formula	space group	functional	longitudinal speed of sound [km s⁻¹]
La4PtSn	P21/m	ML-DFT-r2SCAN	2.95
NiZn13	Fm-3c	ML-DFT-r2SCAN	4.76
C12H30O24Sm2	P-1	ML-r2SCAN+rVV10	4.26
C4H8Cl2CdN8	P21/c	ML-r2SCAN+rVV10	4.03